These calculated values have been blurred a little, so none is exact

With approximate HSE06, we obtain for the Sr_Hf-Ta_Hf complex in Hf0.5Zr0.5O2 in hafnia's polar orthorhombic form, with Hf and Zr in alternate (001) planes a -2/-3 charge-state transition energy above the VBM of 5.27 eV.

Calculations on the 1NN complex of one N atom in place of a host O atom with the N_O substitutional defect in α-quartz SiO2 with approximate HSE06 (remark: the host may rearrange around N_O–N_O(0); N_O–N_O(0) may not be converged) yield a transition level above valence band (+1/0) of 2.42 eV.

Calculations on Ge on Si's site next to P on Si's site in β-Si3N4 with approximate HSE06 (remark: Ge_Si–P_Si(-3) has rearranged away from the named sites; some electrons of Ge_Si–P_Si(-3) may be the host's own; Ge_Si–P_Si(-5) has rearranged away from the named sites; some electrons of Ge_Si–P_Si(-5) may be the host's own; Ge_Si–P_Si(-5) may not be converged) yield a ε(-3/-5) above the valence band maximum of 5.58 eV.

Calculations on the C_O-Ti_Hf pair in ferroelectric orthorhombic HfO2 with approximate HSE06 (remark: the host may rearrange around C_O–Ti_Hf(+6); C_O–Ti_Hf(+6) may not be converged; the host may rearrange around C_O–Ti_Hf(+4)) yield a +6/+4 thermodynamic level (from VBM) of 2.68 eV.

Calculations on magnesium at an aluminum site beside carbon at an oxygen site in alpha-Al2O3 (R-3c) with approximate HSE06 (remark: C_O–Mg_Al(-3) has rearranged away from the named sites) yield a ε(-2/-3) referenced to the valence band edge of 4.75 eV.

With approximate HSE06, we obtain for the Al-on-Ga substitution as a nearest neighbour of the Be_i defect in wurtzite GaN (remark: at or just beyond a band edge in HSE06) a transition level above valence band (+2/+1) of 2.88 eV.

Calculations on a complex of a vacant Al site and a missing N atom in wurtzite AlN (P63mc) with approximate HSE06 (remark: at or just beyond a band edge in HSE06) yield a E(-2/-3) − E_VBM of 5.94 eV.

With approximate HSE06, we obtain for the first-neighbour pair formed by Ti substituting for Ga and Zr substituting for Ga in β-Ga2O3 a ε(+2/+1) − E_V of 3.06 eV.

With approximate HSE06, we obtain for zinc replacing a gallium atom paired with zinc replacing a gallium atom in InGaZnO4 (P2/m) (an ordered alloy) a transition level above valence band (-1/-2) of 1.68 eV.

Calculations on Cl on O's site next to F on O's site in monoclinic ZrO2 with approximate HSE06 yield a +4/+2 level, VBM-referenced of 0.24 eV.

With approximate HSE06, we obtain for a vacant N site with O at a site normally held by N as its nearest neighbour in Si2N2O (Cmc21) a thermodynamic charge transition level (0/-1) from the valence band of 4.98 eV.

With approximate HSE06, we obtain for the Be_C-C_i complex in diamond (C) (remark: Be_C–C_i(+2) has rearranged away from the named sites; Be_C–C_i(0) has rearranged away from the named sites) a position of the +2/0 level above the VBM of 3.36 eV.

Calculations on Zr in place of one Y atom beside a Zr_Y substitution in bixbyite Y2O3 with approximate HSE06 yield a 0/-1 thermodynamic level (from VBM) of 5.25 eV.

Calculations on a vacant Zn site in zinc-blende ZnSe with approximate HSE06 (remark: the host may rearrange around v_Zn(+1)) yield a location of ε(+1/0) above the valence band edge of -0.03 eV.

With approximate HSE06, we obtain for a vacancy of Si next to interstitial H in 4H-SiC (P63mc) (remark: v_Si–H_i can rearrange into a lower defect) a transition level above valence band (-1/-2) of 2.78 eV.

With approximate HSE06, we obtain for one Si atom in place of a host Sc atom directly beside substitutional Si on the Sc site in cubic Sc2O3 (remark: some electrons of Si_Sc–Si_Sc(-4) may be the host's own) a transition level above valence band (-2/-4) of 5.59 eV.

Calculations on the 1NN complex of S at a site normally held by O with the Sn-on-Zn substitution in wurtzite ZnO with approximate HSE06 yield a location of ε(+2/0) above the valence band edge of 2.44 eV.

With approximate HSE06, we obtain for a vacancy on the P sublattice paired with the Ga vacancy at nearest-neighbour distance in cubic GaP (remark: the host may rearrange around v_Ga–v_P(-4)) a thermodynamic -3/-4 level above the valence band of 2.04 eV.

With approximate HSE06, we obtain for the Mg vacancy in B1 MgO a +1/0 thermodynamic level (from VBM) of 0.38 eV.

With approximate HSE06, we obtain for the first-neighbour pair formed by the B_Ge substitutional defect and a single Ge vacancy in germanium a transition level above valence band (-1/-2) of 0.66 eV.

Calculations on S on O's site in quartz-type GeO2 with approximate HSE06 yield a transition level above valence band (+1/0) of 1.4 eV.

With approximate HSE06, we obtain for nitrogen substituting for oxygen in bixbyite In2O3 (Ia-3) a location of ε(+3/+2) above the valence band edge of 0.62 eV.